Estimates, from a fitted model

ML-estimated energy gap [eV]:
Ni0.87Cu1.13O is 1.46
Ce$_{0.92}$La$_{0.08}$HoS$_3$ is 1.37
Rb6Ni2O5 is 1.57
Be$_{0.98}$Sr$_{0.02}$Se is 3.89
K2Ca0.95Ba0.05S2 is 3.74
BeAg2SiS4 is 3.54
Ce$_2$Tl$_2$Cd$_2$Sb$_2$S$_9$ is 1.61
Tm$_2$STe$_2$ is 1.28
K$_2$NaZn$_2$FeAs$_3$ is 0.73
AgSn$_2$BiS$_6$ is 1.20
F-43m MnHgO2 is 1.93
Na$_9$LiMgSn$_2$S$_{10}$ is 2.94
Lu$_{0.83}$Nd$_{0.17}$VO$_4$ is 3.65
ErCuTe₂O₆F is 2.63
Ba$_{3.5}$Sr$_{1.5}$CaAl$_2$O$_8$F$_2$ is 5.89
Amm2 Ca4Tb6O13 is 5.16
Ca2.25Ba0.75Ir2O7 is 0.26
Tl$_{0.92}$In$_{0.8}$Sn$_{0.08}$Se$_2$ is 1.69
CsPbI$_{2.3}$Br$_{0.7}$ (Pnma, no. 62) is 1.96
La$_3$Mo$_{3.68}$Al$_{0.32}$O$_{16}$F is 3.72
Nd$_2$C$_3$N$_6$ is 3.68
K$_2$Cd$_8$In$_{10}$GeSe$_{26}$ is 1.81
Fe$_{1.88}$Cu$_{0.12}$O$_3$ is 2.19
Co$_4$La$_6$O$_{12}$Se is 2.11